Surrogate-model predictions for known or invented materials (not simulated directly).

Crystal  Functional  Remark  Work of separation [J/m²]
tetragonal ZrO2 (100) with a cubic Na3OCl (100) overlayer  ML-r²SCAN+rVV10  this method failed a lab check  1.74
rhombohedral Y6WO12 (11-20) with a monoclinic NbTe2 (20-1) overlayer  ML-r²SCAN+rVV10  this method failed a lab check  0.44
cubic NbIr3 (111) with a cubic TbMg (100) overlayer  ML-r²SCAN+rVV10  this method failed a lab check  3.80
Pmmn Cu3Al(021) on Cmc21 K2S3(110)  ML-r²SCAN+rVV10  this method failed a lab check  0.86
hexagonal WSe2 (0001) with a hexagonal Na3As (0001) overlayer  ML-r²SCAN+rVV10  this method failed a lab check  0.35
cubic LiI (100) with a TaN (11-20) (P-62m) overlayer  ML-r²SCAN+rVV10  this method failed a lab check  0.41
tetragonal MgF2 (100) with a rhombohedral LaCuO2 (01-12) overlayer  ML-r²SCAN+rVV10  this method failed a lab check  0.78
tetragonal ZnGeAs2 (110) with an orthorhombic Ag2SO4 (011) overlayer  ML-r²SCAN+rVV10  this method failed a lab check  0.97
monoclinic Gd3BiO3 (100) with a tetragonal CuAlSe2 (110) overlayer  ML-r²SCAN+rVV10  this method failed a lab check  0.98
P42/mnm IrO2(100) on I-4 BPO4(100)  ML-r²SCAN+rVV10  this method failed a lab check  1.52
tetragonal PbTiO3 (100) with a tetragonal Ga2Te5 (121) overlayer  ML-r²SCAN+rVV10  this method failed a lab check  0.53
R-3m Sr3P2O8(0001) on P63/mmc BN(0001)  ML-r²SCAN+rVV10  this method failed a lab check  0.34
R-3m NaErS2(0001) on Fdd2 Au2O3(110), fit 2  ML-r²SCAN+rVV10  this method failed a lab check  1.51
tetragonal SnO2 (110) with a cubic CaO (100) overlayer, fit 2  ML-r²SCAN+rVV10  this method failed a lab check  0.76
orthorhombic InSbS3 (001) with a tetragonal RuO2 (110) overlayer  ML-r²SCAN+rVV10  this method failed a lab check  0.64
tetragonal TeO2 (101) with a hexagonal MoN (10-10) overlayer  ML-r²SCAN+rVV10  this method failed a lab check  1.78
trigonal HfS2 (0001) with a monoclinic As2Te3 (100) overlayer  ML-r²SCAN+rVV10  this method failed a lab check  0.23
orthorhombic GeSe (001) with a cubic Ir2P (111) overlayer  ML-r²SCAN+rVV10  this method failed a lab check  1.54
cubic Gd2Ti2O7 (100) with an orthorhombic MgTi2O5 (110) overlayer  ML-r²SCAN+rVV10  this method failed a lab check  1.43
rhombohedral B6As (10-11) with a tetragonal Pd4Se (100) overlayer  ML-r²SCAN+rVV10  this method failed a lab check  3.41
hexagonal ZnO (0001)B with a hexagonal C (0001) overlayer, fit 2  ML-r²SCAN+rVV10  this method failed a lab check  0.54
cubic C (100) with a cubic AuZn (100) overlayer  ML-r²SCAN+rVV10  this method failed a lab check  3.40
cubic AlAs (100) with a triclinic HfZrO4 (001) [baddeleyite (001)] overlayer  ML-r²SCAN+rVV10  this method failed a lab check  1.75
cubic ThN (111) with a hexagonal RhTe (10-10) overlayer  ML-r²SCAN+rVV10  this method failed a lab check  3.03
tetragonal LaSF (001) with a monoclinic HfSe3 (001) overlayer  ML-r²SCAN+rVV10  this method failed a lab check  0.34
Cmcm CaSO4(010) on P4/mmm TiAl(110)  ML-r²SCAN+rVV10  this method failed a lab check  0.68
orthorhombic Ir2Si (001) with a cubic RbH (100) overlayer  ML-r²SCAN+rVV10  this method failed a lab check  1.43
tetragonal AgAuF4 (100) with a cubic Cr (110) overlayer  ML-r²SCAN+rVV10  this method failed a lab check  4.17
Fm-3m KCl(100) on F-43m BeTe(110)  ML-r²SCAN+rVV10  this method failed a lab check  0.13
cubic SrF2 (111) with a rhombohedral B13C2 (0001) overlayer  ML-r²SCAN+rVV10  this method failed a lab check  0.94
cubic NaBr (100) with a cubic AlAs (100) overlayer  ML-r²SCAN+rVV10  this method failed a lab check  0.48
hexagonal CaAgAs (10-10) with a cubic TbZn (110) overlayer  ML-r²SCAN+rVV10  this method failed a lab check  2.18